Surrogate-model predictions

{"formula": "cubic HgPo(100) deposited on hexagonal Ti3SiC2(10-12)", "xc": "ML-predicted r2SCAN+rVV10", "interface separation energy [J m-2]": 1.5}
{"formula": "monoclinic Ti8Se3(001) deposited on orthorhombic Ca2SnO4(111)", "xc": "ML-predicted r2SCAN+rVV10", "remark": "this method failed a lab check: work of separation", "interface separation energy [J m-2]": 2.46}
{"formula": "hexagonal YbSi2(10-11) deposited on cubic SrHg(111)", "xc": "ML-predicted r2SCAN+rVV10", "interface separation energy [J m-2]": 1.24}
{"formula": "P21/m HfS3(001) on Pnma GeS(001)", "xc": "ML-predicted r2SCAN+rVV10", "interface separation energy [J m-2]": 0.24}
{"formula": "cubic HoTl(100) deposited on cubic PbSe(100)", "xc": "ML-predicted r2SCAN+rVV10", "remark": "this method failed a lab check: work of separation", "interface separation energy [J m-2]": 1.92}
{"formula": "tetragonal LaOBr(001) deposited on cubic KF(100)", "xc": "ML-predicted r2SCAN+rVV10", "interface separation energy [J m-2]": 0.15}
{"formula": "tetragonal AgGaSe2(101) deposited on orthorhombic ZnCl2(010)", "xc": "ML-predicted r2SCAN+rVV10", "interface separation energy [J m-2]": 0.53}
{"formula": "tetragonal AlInP2(112) [zincblende (110)] deposited on orthorhombic LaScO3(100)", "xc": "ML-predicted r2SCAN+rVV10", "interface separation energy [J m-2]": 1.64}
{"formula": "P-62m CaAgAs(10-10) on Pmn21 Ag3PS4(100)", "xc": "ML-predicted r2SCAN+rVV10", "interface separation energy [J m-2]": 1.41}
{"formula": "Cc Cu2GeS3(010) on R-3 Y6WO12(10-11)", "xc": "ML-predicted r2SCAN+rVV10", "interface separation energy [J m-2]": 1.12}
{"formula": "hexagonal NbSi2(10-10) deposited on hexagonal ZrTe(10-10)", "xc": "ML-predicted r2SCAN+rVV10", "interface separation energy [J m-2]": 1.38}
{"formula": "cubic Ta(100) deposited on tetragonal NbIr(101)", "xc": "ML-predicted r2SCAN+rVV10", "interface separation energy [J m-2]": 4.52}
{"formula": "trigonal SiO2(10-10) deposited on orthorhombic Zn2PN3(100)", "xc": "ML-predicted r2SCAN+rVV10", "interface separation energy [J m-2]": 2.33}
{"formula": "rhombohedral MoB2(10-14) deposited on hexagonal Ti2GaN(0001)", "xc": "ML-predicted r2SCAN+rVV10", "interface separation energy [J m-2]": 5.11}
{"formula": "cubic NbN(100) deposited on monoclinic Li3TaO4(001)", "xc": "ML-predicted r2SCAN+rVV10", "remark": "this method failed a lab check: work of separation", "interface separation energy [J m-2]": 2.44}
{"formula": "cubic Pb(100) deposited on cubic LaNi2(110)", "xc": "ML-predicted r2SCAN+rVV10", "interface separation energy [J m-2]": 1.85}
{"formula": "trigonal Sc2C(0001) deposited on trigonal Ti2O(01-11)", "xc": "ML-predicted r2SCAN+rVV10", "interface separation energy [J m-2]": 2.45}
{"formula": "Fm-3m Ir(111) on Fd-3m YRh2(110)", "xc": "ML-predicted r2SCAN+rVV10", "interface separation energy [J m-2]": 4.3}
{"formula": "cubic NbO(100) deposited on hexagonal VB2(10-12)", "xc": "ML-predicted r2SCAN+rVV10", "interface separation energy [J m-2]": 5.29}
{"formula": "tetragonal CaGeN2(100) deposited on tetragonal ZrO2(001)", "xc": "ML-predicted r2SCAN+rVV10", "interface separation energy [J m-2]": 2.06}
{"formula": "tetragonal NbAs(101) deposited on rhombohedral TlErS2(0001)", "xc": "ML-predicted r2SCAN+rVV10", "remark": "this method failed a lab check: work of separation", "interface separation energy [J m-2]": 0.59}
{"formula": "Zr(0001)/BaO-terminated BaSnO3(001)", "xc": "ML-predicted r2SCAN+rVV10", "remark": "this method failed a lab check: a work of adhesion's change between two substrates", "work of interfacial separation per unit area [J m-2]": 1.56}
{"formula": "tetragonal NbAs(001) deposited on tetragonal KInTe2(211)", "xc": "ML-predicted r2SCAN+rVV10", "remark": "this method failed a lab check: work of separation", "interface separation energy [J m-2]": 1.92}
{"formula": "TaN(11-20) [P-62m] deposited on cubic Co(110)", "xc": "ML-predicted r2SCAN+rVV10", "interface separation energy [J m-2]": 2.84}